Hf-Ir compound Hf2Ir in I41/amd, #141 / ML-r²SCAN / FM stabilisation energy against the most favourable competing order: 0 meV per magnetic atom